Values estimated by a neural network for possibly hypothetical materials.

Within ML-r²SCAN+rVV10, a-Sn–In–Zr–Zn–O (12.7 at.% Sn, 11.6 at.% In, 6.7 at.% Zr, 6.4 at.% Zn and 62.6 at.% O) (remark: a learned potential made the glass) is found to have an E_form of -2.11 eV per atom.
Within ML-r2SCAN meta-GGA, amorphous Zr49P24Co27 (remark: a learned potential made the glass) is found to have an E_form of -0.70 eV per atom.
a-TaIrPN (atomic ratio Ta:Ir:P:N = 37:24:24:15) was studied in ML-r2SCAN meta-GGA (remark: a learned potential made the glass), where its E_form equals -0.52 eV per atom.
Within ML-r²SCAN+rVV10, a-La–Si–O (33.5 at.% La, 5.4 at.% Si and 61.1 at.% O) (remark: a learned potential made the glass) is found to have an E_form of -3.62 eV per atom.
a-Si–Hf–Al–P–O (22.4 at.% Si, 5.4 at.% Hf, 3.4 at.% Al, 2.3 at.% P and 66.5 at.% O) was studied in ML-r²SCAN+rVV10 (remark: a learned potential made the glass), where its E_form equals -3.04 eV per atom.
Ta7Si3 metallic glass was studied in ML-r²SCAN+rVV10 (remark: a learned potential made the glass), where its E_form equals -0.24 eV per atom.
Within ML-r²SCAN+rVV10, a-Hf–Mg–Zr–O–N (34.17 at.% Hf, 3.04 at.% Mg, 0.76 at.% Zr, 40.32 at.% O and 21.71 at.% N) (remark: a learned potential made the glass) is found to have an E_form of -2.95 eV per atom.
a-Al–Hf–Zr–Ta–O (13.3 at.% Al, 11.5 at.% Hf, 6.3 at.% Zr, 3.8 at.% Ta and 65.1 at.% O) was studied in ML-r²SCAN+rVV10 (remark: a learned potential made the glass), where its E_form equals -3.46 eV per atom.
a-Ba–Si–Al–O (21.2 at.% Ba, 17.1 at.% Si, 2.4 at.% Al and 59.2 at.% O) was studied in ML-r²SCAN+rVV10 (remark: a learned potential made the glass), where its E_form equals -3.21 eV per atom.
Within ML-r²SCAN+rVV10, a-SiSbTeSe (atomic ratio Si:Sb:Te:Se = 24:20:36:20) (remark: a learned potential made the glass) is found to have an E_form of -0.08 eV per atom.
a-BN:H (69 at.% B, 4 at.% N and 27 at.% H, mass density 1.981 g cm⁻³) was studied in ML-r²SCAN+rVV10 (remark: a learned potential made the glass), where its E_form equals 0.04 eV per atom.
a-ZrSbSe (atomic ratio Zr:Sb:Se = 8:12:80) was studied in ML-r²SCAN+rVV10 (remark: a learned potential made the glass), where its E_form equals -0.18 eV per atom.
a-Ga–In–Sn–O (12.8 at.% Ga, 12.4 at.% In, 12.4 at.% Sn and 62.5 at.% O) was studied in ML-r²SCAN+rVV10 (remark: a learned potential made the glass), where its E_form equals -1.84 eV per atom.
Within ML-r²SCAN+rVV10, a-Ga–Zr–O–N (33.3 at.% Ga, 9.4 at.% Zr, 34.4 at.% O and 22.9 at.% N) (remark: a learned potential made the glass) is found to have an E_form of -1.74 eV per atom.
a-Si–Ti–Al–O–N (18.8 at.% Si, 10.8 at.% Ti, 8.8 at.% Al, 40 at.% O and 21.6 at.% N) was studied in ML-r²SCAN+rVV10 (remark: a learned potential made the glass), where its E_form equals -2.39 eV per atom.
Within ML-r²SCAN+rVV10, a-La–Ti–Hf–O (26.8 at.% La, 6 at.% Ti, 4.9 at.% Hf and 62.2 at.% O) (remark: a learned potential made the glass) is found to have an E_form of -3.70 eV per atom.